Estimated by a model fitted to DFT

hexagonal NbN (101̄2)/PrHg (110) interface by surrogate r2SCAN+rVV10 => interfacial work of separation 3.06 J/m2
IrO₂ (100)/Dy₂O₃ (110) interface by surrogate r2SCAN+rVV10 (remark: this method failed a lab check: work of separation) => interfacial work of separation 2.06 J/m2
TiSb₂ (101)/ErSb (100) interface by surrogate r2SCAN+rVV10 => interfacial work of separation 1.04 J/m2
MoP (0001)/Li₂CeP₂ (0001) interface by surrogate r2SCAN+rVV10 (remark: this method failed a lab check: work of separation) => interfacial work of separation 2.5 J/m2
VB (010)/Mg₃NF₃ (100) interface by surrogate r2SCAN+rVV10 (remark: this method failed a lab check: work of separation) => interfacial work of separation 3.23 J/m2
Pm-3m SrTl(110) on R-3m NaHoS2(0001) by surrogate r2SCAN+rVV10 (remark: this method failed a lab check: work of separation) => interfacial work of separation 0.86 J/m2
film of Ru (0001) on VSi-terminated V₃Si (001) by surrogate r2SCAN+rVV10 (remark: this method has passed no lab check, and failed one on pairs that react) => interfacial work of separation 5.77 J/m2
YH₂ (110)/fcc Co (111) interface by surrogate r2SCAN+rVV10 => interfacial work of separation 2.12 J/m2
HoTl (111)/Cr₂AlC (0001) interface by surrogate r2SCAN+rVV10 => interfacial work of separation 3.15 J/m2
Hf₂N₂S (011̄1)/CaCl₂ (100) interface by surrogate r2SCAN+rVV10 => interfacial work of separation 0.47 J/m2
LiO (101̄0)/LaCuOSe (100) interface by surrogate r2SCAN+rVV10 => interfacial work of separation 0.62 J/m2
ThIr₅ (112̄1)/PdCu₃ (111) interface by surrogate r2SCAN+rVV10 => interfacial work of separation 3.92 J/m2
P42/mnm RuO2(100) on I41md NbAs(103) by surrogate r2SCAN+rVV10 => interfacial work of separation 1.66 J/m2
TiTe₂ (0001)/Na₂O (111) interface by surrogate r2SCAN+rVV10 (remark: this method failed a lab check: work of separation) => interfacial work of separation 0.42 J/m2
cubic CuI (110)/InN (101̄0) interface by surrogate r2SCAN+rVV10 => interfacial work of separation 1.15 J/m2
ZrNi₃ (0001)/ZnCN₂ (100) interface by surrogate r2SCAN+rVV10 (remark: this method failed a lab check: work of separation) => interfacial work of separation 1.53 J/m2
Cu₃Au (111)/Ta₃B₂ (111) interface by surrogate r2SCAN+rVV10 => interfacial work of separation 3.8 J/m2
YGa₂ (112̄0)/hexagonal Co (0001) interface by surrogate r2SCAN+rVV10 => interfacial work of separation 3.24 J/m2
PtGe₂ (010)/PtGe (011) interface by surrogate r2SCAN+rVV10 => interfacial work of separation 2.14 J/m2
CaSb₂O₆ (112̄0)/Ca₂Sn (100) interface by surrogate r2SCAN+rVV10 => interfacial work of separation 2.32 J/m2
Pm-3m BaNbO3(100) on Pm-3m TmTl(110) by surrogate r2SCAN+rVV10 => interfacial work of separation 1.91 J/m2
SrTl (111)/TiSb₂ (110) interface by surrogate r2SCAN+rVV10 => interfacial work of separation 1.72 J/m2
I4mm BaSrTi2O6(110) [perovskite (100)] on P4/nmm LaCuOS(102) by surrogate r2SCAN+rVV10 => interfacial work of separation 1.49 J/m2
P63/mmc Zr(0001) on P63mc GaN(0001)A by surrogate r2SCAN+rVV10 (remark: this method failed a lab check: work of separation) => interfacial work of separation 4.44 J/m2
Ti₂AlC (0001)/In₆WO₁₂ (0001) interface by surrogate r2SCAN+rVV10 (remark: this method failed a lab check: work of separation) => interfacial work of separation 4.12 J/m2
YNi₂ (110)/c-BN (110) interface by surrogate r2SCAN+rVV10 (remark: this method failed a lab check: work of separation) => interfacial work of separation 2.43 J/m2
TiTc (110)/SnSe (100) [Pnma] interface by surrogate r2SCAN+rVV10 (remark: this method failed a lab check: work of separation) => interfacial work of separation 2.21 J/m2
TiH₂ (101)/YbSi₂ (101̄1) interface by surrogate r2SCAN+rVV10 => interfacial work of separation 1.67 J/m2
Zr₃AlN (001)/In (101) interface by surrogate r2SCAN+rVV10 => interfacial work of separation 2.3 J/m2
Pm-3n Mo3Ga(110) on Pm-3m HoRh(110) by surrogate r2SCAN+rVV10 => interfacial work of separation 3.81 J/m2
LaS (100)/Hf₂Ge (211) interface by surrogate r2SCAN+rVV10 => interfacial work of separation 1.53 J/m2
bcc W (110)/CaCl₂ (010) interface by surrogate r2SCAN+rVV10 (remark: this method failed a lab check: work of separation) => interfacial work of separation 0.66 J/m2